{"compound": "Al3Y on amorphous SiO2", "method": "ML-DFT (r2SCAN)", "remark": "a learned potential made the glass; this method failed a lab check", "effective work function (EWF) [eV]": 3.7}
{"compound": "KNH2", "space_group": "C2/c", "method": "ML-DFT (r2SCAN)", "average electron effective mass [m₀]": 0.5}
{"compound": "Rb2LiAg6As3Se4S8", "space_group": "P212121", "method": "ML-hybrid DFT (HSE06)", "predicted E_gap [eV]": 2.1}
{"compound": "ScNbO4", "space_group": "P2/c", "system": "Cr on Sc's site", "method": "ML-r2SCAN with HSE06 band edges", "remark": "further charges may be stable", "(+/0) defect level above the top of the valence band [eV]": 1.9}